crystal  method  remark  work of separation [J/m²]
I4/mcm Ta2Ni (110)/R-3 MgTiO3 (0001) stack  ML-r2SCAN+rVV10  this method failed a lab check  2.62
R-3m Bi2Te2Se (0001)/C2/c LaNbO4 (110) stack  ML-r2SCAN+rVV10  this method failed a lab check  0.33
Fm-3m Pt (111)/Pm-3m HoTl (100) stack  ML-r2SCAN+rVV10  this method failed a lab check  5.16
P3_121 Te (10-10)/I4/mmm SrGa4 (103) stack  ML-r2SCAN+rVV10  this method failed a lab check  0.95
P6_3/mmc Co (10-10)/P6_3/mcm Hf5Ge3 (10-10) stack  ML-r2SCAN+rVV10  this method failed a lab check  4.45
I4/mmm ZrH2 (101)/Fd-3m C (111) stack  ML-r2SCAN+rVV10  this method failed a lab check  4.93
P-3m1 HfS2 (0001)/Pm-3m BaSnO3 (100) stack  ML-r2SCAN+rVV10  this method failed a lab check  0.47
Fm-3m Co2MnSi (211)/P2/c YTaO4 (001) stack  ML-r2SCAN+rVV10  this method failed a lab check  1.59